Approximate values from a learned model for known or invented materials (not first-principles results):

According to ML-r²SCAN, orthorhombic HfZr$_{5}$Si$_{3}$ (#65) has a plasma frequency of 3.13 eV.
According to ML-r²SCAN, tetragonal CuYGe (#129) has a plasma frequency of 2.39 eV.
According to ML-r²SCAN, orthorhombic Nb$_{6}$VAgTe$_{3}$ (#63) has a plasma frequency of 2.32 eV.
At the ML-r2SCAN, from the Fermi surface level, Ca4Sc16CuPd3 (Cm) shows a mean plasma frequency of 1.32 eV.
At the ML-r²SCAN level, trigonal Rh$_{6}$Sn$_{5}$Ga (#157) shows a plasma energy in r2SCAN of 4.69 eV.
According to ML-r²SCAN, monoclinic La$_{3}$Ni$_{2}$Zn$_{2}$Ge$_{4}$ (#12) has a plasma frequency of 2.74 eV.
At the ML-r²SCAN level, tetragonal V$_{12}$Zn$_{3}$Os$_{2}$Rh$_{3}$W (#119) shows a plasma frequency of 2.58 eV.
According to ML-r²SCAN, tetragonal Zr$_{2}$NiPd (#139) has a plasma frequency of 4.79 eV.
At the ML-r²SCAN level, tetragonal Sc$_{3}$Ni$_{2}$Zn (#123) shows a plasma frequency of 5.15 eV.
According to ML-r²SCAN, tetragonal LaSc$_{2}$Rh (#123) has a plasma frequency of 4.02 eV.
According to ML-r²SCAN, Ba3Ga2 (C2/c) has a plasma frequency of 1.59 eV.
At the ML-r²SCAN level, triclinic Ni$_{8}$RuCu$_{2}$ (#2) shows a plasma frequency of 3.84 eV.
At the ML-r²SCAN level, tetragonal Mg$_{4}$PdAg$_{5}$ (#123) shows a plasma frequency of 7.41 eV.
According to ML-r²SCAN, orthorhombic La$_{6}$Sc$_{3}$Sn$_{2}$C$_{4}$ (#25) has a plasma frequency of 1.82 eV.
According to ML-r²SCAN, cubic Rh$_{6}$GeP (#200) has a plasma frequency of 3.93 eV.
At the ML-r²SCAN level, tetragonal CaZrIr (#129) shows a plasma frequency of 3.26 eV.
At the ML-r²SCAN level, tetragonal FeRu$_{6}$Ir (#123) shows a plasma frequency of 4.83 eV.
According to ML-r²SCAN, rhombohedral ScZn$_{3}$ (#148) has a plasma frequency of 4.06 eV.
According to ML-r²SCAN, Ca2MnZnN (P4/mmm) has a plasma frequency of 3.08 eV.
At the ML-r²SCAN level, cubic Cd$_{6}$TiLi$_{16}$ (#225) shows a plasma frequency of 3.50 eV.
At the ML-r²SCAN level, cubic TiCoMnAu (#216) shows a plasma frequency of 3.79 eV.
According to ML-r²SCAN, cubic Pt$_{3}$Ti$_{7}$ (#229) has a plasma frequency of 2.30 eV.
According to ML-r²SCAN, MgAu3Zn2 (Cmmm) has a plasma frequency of 8.34 eV.
At the ML-r²SCAN level, orthorhombic Ca$_{6}$Zr$_{4}$Mn$_{4}$GaCu$_{5}$ (#65) shows a plasma frequency of 2.05 eV.